Machine-learning estimates, not calculations

1. P6/mmm SrAg5(0001) on I-42d SiO2(101): estimated r2SCAN+rVV10 (remark: this method failed a lab check: work of separation) work of interfacial separation 2.16 J/m2
2. ZrSi2-type hafnium digermanide (021) on β-NaN₃ (112̄0): estimated r2SCAN+rVV10 (remark: this method failed a lab check: work of separation) work of interfacial separation 0.4 J/m2
3. Fm-3m YP(100) on Pnma TiB(001): estimated r2SCAN+rVV10 work of interfacial separation 1.94 J/m2
4. α-Al (110) on rhombohedral KErTe₂ (0001): estimated r2SCAN+rVV10 (remark: this method failed a lab check: work of separation) work of interfacial separation 0.24 J/m2
5. hexagonal magnesium (0001) on ε-GaSe (0001): estimated r2SCAN+rVV10 (remark: this method failed a lab check: work of separation) work of interfacial separation 0.28 J/m2
6. C2/m NbSb2(20-1) on P-3m1 CaMg2As2(0001): estimated r2SCAN+rVV10 (remark: this method failed a lab check: work of separation) work of interfacial separation 0.77 J/m2
7. Im-3 IrAs3(110) on R-3c NdAlO3(11-20): estimated r2SCAN+rVV10 work of interfacial separation 0.97 J/m2
8. cerium (001)/quartz-structured germanium dioxide (0001) interface: estimated r2SCAN+rVV10 (remark: this method failed a lab check: a work of adhesion's change between two substrates) work of separation (WoS) 1 J/m2